Machine-learning estimates, not calculations

Compound	Functional	Remark	W$_{sep}$ [J/m^2]
P-3m1 Sb$_2$Te(0001)/Fd-3m YIr$_2$(100) stack	ML-r²SCAN+rVV10	-	2
P4/mmm TaRu(101) on P-3m1 TiS2(0001)	ML-r²SCAN+rVV10	this method failed a lab check: work of separation	2.47
R-3 ZnSnF$_6$(01-12)/Cmcm InPO$_4$(011) stack	ML-r²SCAN+rVV10	-	0.99
P2/c GdTaO$_4$(001)/Pbcm TlF(100) stack	ML-r²SCAN+rVV10	-	0.45
P4/mbm Mo3B2(201) on Fd-3m PrMg2(110)	ML-r²SCAN+rVV10	-	3.27
Sr(001) on MoC(10−11) (tungsten carbide structure)	ML-r²SCAN+rVV10	this method has passed no lab check, and failed one on pairs that react	1.79
Fm-3m ZrO$_2$(111)/P6$_3$/m Ba$_4$Ta$_2$O$_9$(0001) stack	ML-r²SCAN+rVV10	-	0.4
Fddd SrN6(011) on Pnma LaYO3(100)	ML-r²SCAN+rVV10	-	1